We used a machine-learned model to estimate what the named method would give for every value below; these are not calculations or measurements. Some random noise has been added.

Property: work of separation; system: Ni(111) on tetragonal zirconia-type ZrO2(001) with a sheet density of 5.2e14 Mn atoms per cm² trapped beneath the film (remark: this method failed a lab check: a work of adhesion's change between two substrates); ML-r2SCAN+rVV10 value: 1.5 J/m2.
The ML-HSE06 data give the pair binding energy (energy of the isolated neutral defects minus that of the neutral pair) for the nearest-neighbour configuration of an interstitial C atom and one H atom in place of a host O atom in rock-salt MgO as 4.55 eV.
Applied to NbRh3 on Si(001) with the Bi_Si substitutional defect at the interface (remark: an idealized interface), ML-r2SCAN gives the bulk-to-interface segregation energy as -1.4 eV.
Applied to the Be_W substitutional defect with a single Se vacancy as its nearest neighbour in bulk 2H-WSe2 (remark: all defects neutral), ML-HSE06 gives the pairwise binding energy as 1.80 eV.
The ML-HSE06 value of the total binding energy (fully separated minus clustered, neutral charge states throughout) for a monovacancy with three Se and one Be substituted in its first shell in germanium is about 7.85 eV.
Density functional theory with ML-r2SCAN puts the separation energy per unit area (after relaxation, impurity kept on the side that minimizes the energy) for Ti-ended Ti5Si3(10-11) (Mn5Si3 structure) coated with Zn(0001), with 1.4e15 N atoms per square centimetre at the boundary (remark: not checked against measurements) at about 0.3 J/m2.
For an extra W atom between lattice sites and one Hf atom in place of a host In atom side by side in InP (F-43m), the binding energy (drop in energy from two distant neutral defects to one neutral pair) expected from ML-HSE06 is 1.0 eV.
The bulk-to-interface segregation energy obtained with ML-r2SCAN for the amorphous Y2O3/Si(001) heterointerface hosting interstitial Ag (remark: an idealized interface; a learned potential made the glass) is about -1.6 eV.
Result for Pd occupying one Y site directly beside the Nb interstitial in Y2O3, ML-HSE06 level, binding energy (neutral pair relative to its separate neutral parts, positive if bound): 5.8 eV.
In the ML-HSE06 description of the defect in silicon made by adding a single Nb interstitial to a vacancy whose nearest neighbours include three Ga, the neutral-interstitial binding energy is 2.21 eV.
This section concerns the Na(110)-on-baddeleyite-type ZrO2(111) interface carrying H at a coverage of 0.38 ML (remark: not checked against measurements), whose relaxed work of separation in ML-r2SCAN is 0.7 J/m2.
The entry for one Hf atom in an interstitial position and a substitutional Be atom on neighbouring sites in Ge records the ML-HSE06 binding energy (energy released when two neutral defects form a neutral pair) as about 2.31 eV.
ML-r2SCAN+rVV10 work of separation for a layer of Sb(0001) on a substrate of Ta-ended ε-Fe2N-type Ta2N(0001) with 1.2e15 H atoms per square centimetre sandwiched between them (remark: this method has passed no lab check, and failed one on pairs that react): 1.0 J/m2.
ML-HSE06 puts the association energy (energy released on pairing, with all species neutral) for C at an interstitial site directly beside substitutional Bi on the O site in rutile GeO2 at 0.20 eV.
For a single Fe interstitial where IrGe meets Si(111) (remark: an idealized interface), the bulk-to-interface segregation energy at the ML-r2SCAN level of theory is -0.92 eV.
The ML-r2SCAN result for the impurity-modified work of separation of Hf-ended HfB2(0001) (aluminium diboride structure) covered first with a sheet density of 9.2e14 N atoms per cm² and then with In(101) (remark: not checked against measurements) is 0.7 J/m².
